Values estimated by a neural network for materials that may not exist (not first-principles results):

We ran ML-r²SCAN on trigonal Al5Cr3O12 (aluminum chromium oxide) in P321, trigonal (at T = 300 K) and found that its median τ of heat-carrying phonons is 18.0 ps. When monoclinic Nb-W-Sc compound Nb2W8Sc in C2/m, monoclinic is calculated with ML-r²SCAN, the imaginary part of the dielectric constant due to interband transitions at 2 eV is 25.2.